At the ML-r2SCAN level, Hg in Ta at 500 K shows a ΔG_seg at grain boundaries of -0.51 eV.
At the ML-r2SCAN level, fluorine in aluminum at 400 K shows a ΔG_seg at grain boundaries of -0.79 eV.